These calculated values have been blurred a little, so none is exact

crystal, case, theory, remark, binding energy E_b for Fermi level at the host's own trapped hole's level (> 0 is attractive) [eV]
monoclinic HfO2, Al-vacancy pair (AlHf–VO), approximate HSE06, the host may rearrange around Al_Hf(+1), 0.33